Task: estimate the ML-r2SCAN result for Pa1 Pt1 Si1(100) surface in F$\bar{4}$3m.
Answer: work function 3.79 eV